Task: estimate the ML-r²SCAN result for NiCo3Ac4 (Pmmm, no. 47).
Answer: bulk modulus B0 45.3 GPa

Q: What does ML-r²SCAN give for the dilute limit of Ti doping in Y (P63/mmc, no. 194)?
A: The solution energy relative to the elemental solute is 0.76 eV.

Q: What does ML-r2SCAN+rVV10 give for non-crystalline ZrO2–TiO2–Al2O3–HfO2 (60.3 mol% ZrO2, 29.6 mol% TiO2, 5.8 mol% Al2O3, 4.2 mol% HfO2) (remark: a learned potential made the glass)?
A: The volumetric mass density is 5.07 g cm⁻³.

Q: What does ML-r²SCAN give for the interface between V3Pd and 6H-SiC(000-1)?
A: The interface energy is 1.43 J m-2.